Throughout this document, values are a machine-learned model's estimates of what the named functional would produce, not calculations or measurements. Some random noise has been added.

Density functional theory with surrogate r2SCAN puts the best-site segregation energy for Bi on the Si sublattice at the interface of Si(001) with an overlayer of Pt3Ga (relaxed from COD 1523390) (remark: an idealized interface) at -0.81 eV.
The surrogate r2SCAN functional places the interfacial dopant segregation energy for a single Fe interstitial at an interface site in the IrSi/Si(110) stack (remark: an idealized interface) at -1.8 eV.
The interface segregation energy (lowest-energy interface site minus semiconductor bulk site) that surrogate r2SCAN assigns to the Ag interstitial located at the Si(111)/Ir2Si boundary (remark: an idealized interface) is -2.5 eV.
Going by surrogate r2SCAN, the segregation energy (energy change on moving the dopant from inside the semiconductor to its most stable interface site) for Cu at an interstitial site where V3Ge meets SiGe(110) (remark: an idealized interface) should be -1.8 eV.
In surrogate r2SCAN, the segregation energy (minimum dopant energy over interface sites minus its energy within the semiconductor) associated with WSi2 (MoSi2 type) on Ge(001) with B occupying one Ge site at the interface (remark: an idealized interface) is -0.7 eV.
